Output of a DFT surrogate (not first-principles results)

BaCa3S4 (barium calcium sulfide) in P4/mmm, (101) facet by ML-r2SCAN+rVV10 → estimated gap at face 2.31 eV
HgSr3Te4 in Pmn21, (100) surface by ML-r2SCAN+rVV10 → estimated gap at face 1.36 eV
KTlSe3 (potassium thallium selenide) in Cmc21, (221) facet by ML-r2SCAN+rVV10 → estimated gap at face 0.65 eV
SrZnTe2 in Cm, (021) surface by ML-r2SCAN+rVV10 → estimated gap at face 1.48 eV
Bi10Ra3Ba2N12O18 in P-1, (211) facet by ML-r2SCAN meta-GGA → estimated gap at face 1.56 eV
Ba3Hf2O7 (barium hafnium oxide) in Ccce, (001) facet by ML-r2SCAN meta-GGA → estimated gap at face 3.82 eV
Be4SSe3 in R3m, (11-20) facet by ML-r2SCAN+rVV10 → estimated gap at face 2.83 eV
Y2SnS4 in C2/m, (100) surface by ML-r2SCAN+rVV10 → estimated gap at face 1.15 eV
Bi2NiF12 (bismuth nickel fluoride) in P-1, (011) facet by ML-r2SCAN+rVV10 → estimated gap at face 2.06 eV
BaMnZr2O6 (barium manganese zirconium oxide) in C2/c, (10-1) facet by ML-r2SCAN+U → estimated gap at face 2.70 eV
Sb2S3 in R-3m, (0001) facet by ML-r2SCAN+rVV10 → estimated gap at face 0.45 eV
Co5SbO8 in C2/c, (001) facet by ML-r2SCAN+U → estimated gap at face 0.74 eV
Ga2PtGeS4 in P1, (10-1) facet by ML-r2SCAN+rVV10 → estimated gap at face 0.88 eV
AgMgAlTe3 (silver magnesium aluminum telluride) in Cm, (010) facet by ML-r2SCAN+rVV10 → estimated gap at face 1.26 eV
BaDyFe2O5 (barium dysprosium iron oxide) in Pmma, (001) facet by ML-r2SCAN+U (remark: 4f levels left out) → estimated gap at face 1.29 eV
RhMo2Y3S8F9 in P21, (102) facet by ML-r2SCAN meta-GGA → estimated gap at face 0.49 eV
Cd5Hg5O8F4 in Ibam, (130) surface by ML-r2SCAN meta-GGA → estimated gap at face 0.56 eV
BaHg4O5 (barium mercury oxide) in I-4m2, (100) facet by ML-r2SCAN+rVV10 → estimated gap at face 0.78 eV
LaBa2ISe4 in P2/m, (211) facet by ML-r2SCAN+rVV10 → estimated gap at face 1.55 eV
In3Ta3CO14 in P2/c, (121) facet by ML-r2SCAN meta-GGA → estimated gap at face 2.67 eV
CsPr(SO4)2 in P-1, (010) surface by ML-r2SCAN meta-GGA (remark: 4f levels left out) → estimated gap at face 5.91 eV
AlCsP2Se7 in C2, (20-1) facet by ML-r2SCAN+rVV10 → estimated gap at face 1.71 eV
ScNiSb (scandium nickel antimonide) in F-43m, (110) facet by ML-r2SCAN meta-GGA → estimated gap at face 0.22 eV
MgH2P2O7 in C2/c, (112) facet by ML-r2SCAN meta-GGA → estimated gap at face 6.04 eV